Machine-learning estimates, not calculations

rhombohedral PdCoO2(01-12)/tetragonal Cu2ZnGeSe4(101) was studied in ML-estimated r²SCAN+rVV10 (remark: this method failed a lab check: work of separation), where its interface separation energy equals 1.24 J/m2.

orthorhombic SrSn(001)/413 MAX phase AlTi4N3(0001) was studied in ML-estimated r²SCAN+rVV10, where its interface separation energy equals 2.13 J/m2.

Within ML-estimated r²SCAN+rVV10, orthorhombic IrGe(001)/rhombohedral Ti5Al2C3(0001) is found to have an interface separation energy of 4.3 J/m2.

Within ML-estimated r²SCAN+rVV10, orthorhombic perovskite SrRuO3(010)/cubic Yb(110) is found to have an interface separation energy of 4.4 J/m2.

Within ML-estimated r²SCAN+rVV10, hexagonal Hf(10-11)/trigonal PtS2(0001) (remark: this method failed a lab check: work of separation) is found to have an interface separation energy of 3.31 J/m2.

Within ML-estimated r²SCAN+rVV10, D03-ordered Fe3Al(100)/cubic Ba2MgWO6(100) (remark: this method failed a lab check: work of separation) is found to have an interface separation energy of 3.15 J/m2.

P-3m1 Ti2O(10-10) on I41/amd ZrSiO4(110) was studied in ML-estimated r²SCAN+rVV10 (remark: this method failed a lab check: work of separation), where its interface separation energy equals 2.66 J/m2.

P63/mmc Sr(10-10) on Pm-3m VRh3(100) was studied in ML-estimated r²SCAN+rVV10, where its interface separation energy equals 2.47 J/m2.

Within ML-estimated r²SCAN+rVV10, orthorhombic Ru4Si3(001)/orthorhombic CdP2(100) (remark: this method failed a lab check: work of separation) is found to have an interface separation energy of 1.78 J/m2.

cubic BN(110)/rhombohedral RbLuSe2(11-20) was studied in ML-estimated r²SCAN+rVV10, where its interface separation energy equals 0.47 J/m2.

cubic LaSb(100)/cubic CaF2(111) was studied in ML-estimated r²SCAN+rVV10 (remark: this method failed a lab check: work of separation), where its interface separation energy equals 0.45 J/m2.

the AgMg(110)/PbWO4(001) (scheelite structure) interface was studied in ML-estimated r²SCAN+rVV10 (remark: this method failed a lab check: a work of adhesion's change between two substrates), where its work of interfacial separation per unit area equals 0.88 J/m2.

Within ML-estimated r²SCAN+rVV10, tetragonal Ba2OTe(001)/orthorhombic OsP2(010) is found to have an interface separation energy of 0.53 J/m2.

Within ML-estimated r²SCAN+rVV10, tetragonal Ta3B2(100)/cubic NaF(100) (remark: this method failed a lab check: work of separation) is found to have an interface separation energy of 1.05 J/m2.

cubic Laves phase MgCu2(111)/tetragonal Ta2Ni(110) was studied in ML-estimated r²SCAN+rVV10, where its interface separation energy equals 4.42 J/m2.

Within ML-estimated r²SCAN+rVV10, rhombohedral Bi(0001)/wurtzite-stannite Cu2CdSiSe4(010) (remark: this method failed a lab check: work of separation) is found to have an interface separation energy of 0.33 J/m2.

Within ML-estimated r²SCAN+rVV10, the Mo(110)/MgTiO3(0001) (ilmenite structure) interface (remark: this method failed a lab check: a work of adhesion's change between two substrates) is found to have a work of interfacial separation per unit area of 1.42 J/m2.

tetragonal TiAl3(001)/orthorhombic NiSi(111) was studied in ML-estimated r²SCAN+rVV10, where its interface separation energy equals 3.67 J/m2.

orthorhombic ScGe(111)/scheelite-type CaZnF4(001) was studied in ML-estimated r²SCAN+rVV10 (remark: this method failed a lab check: work of separation), where its interface separation energy equals 1.16 J/m2.

Within ML-estimated r²SCAN+rVV10, P-6m2 TaN(10-11) on P21/m TiS3(001) (remark: this method failed a lab check: work of separation) is found to have an interface separation energy of 3.49 J/m2.

Within ML-estimated r²SCAN+rVV10, cubic LuRh2(111)/trigonal CaI2(0001) (remark: this method failed a lab check: work of separation) is found to have an interface separation energy of 0.5 J/m2.

Within ML-estimated r²SCAN+rVV10, cubic CoSi(111)/cubic VH2(111) is found to have an interface separation energy of 3.29 J/m2.

cubic CoSi(111)/trigonal CaMg2Sb2(0001) was studied in ML-estimated r²SCAN+rVV10 (remark: this method failed a lab check: work of separation), where its interface separation energy equals 1.94 J/m2.

P63/mmc NbSe2(0001) on Cmc21 BaMgF4(010) was studied in ML-estimated r²SCAN+rVV10 (remark: this method failed a lab check: work of separation), where its interface separation energy equals 0.28 J/m2.

Within ML-estimated r²SCAN+rVV10, hexagonal YB2(10-10)/α-NaFeO2-type KBiS2(11-20) (remark: this method failed a lab check: work of separation) is found to have an interface separation energy of 1.58 J/m2.

monoclinic CuAl(001)/cubic Ir3Ge7(100) was studied in ML-estimated r²SCAN+rVV10, where its interface separation energy equals 2.59 J/m2.

hexagonal NbN(10-10)/cubic KMnF3(100) was studied in ML-estimated r²SCAN+rVV10 (remark: this method failed a lab check: work of separation), where its interface separation energy equals 1.46 J/m2.

A15 Nb3Au(100)/hexagonal AlN(10-10) was studied in ML-estimated r²SCAN+rVV10 (remark: this method failed a lab check: work of separation), where its interface separation energy equals 3.27 J/m2.

hexagonal MgB2(0001)/cubic ZrO2(111) was studied in ML-estimated r²SCAN+rVV10 (remark: this method failed a lab check: work of separation), where its interface separation energy equals 1.24 J/m2.

Within ML-estimated r²SCAN+rVV10, monoclinic Pt6Si5(001)/cubic MgAg(110) is found to have an interface separation energy of 2.66 J/m2.

orthorhombic ZrSi(010)/tetragonal KN3(001) was studied in ML-estimated r²SCAN+rVV10 (remark: this method failed a lab check: work of separation), where its interface separation energy equals 0.8 J/m2.

inverse perovskite Ti3InN(100)/α-Al(100) was studied in ML-estimated r²SCAN+rVV10, where its interface separation energy equals 2.54 J/m2.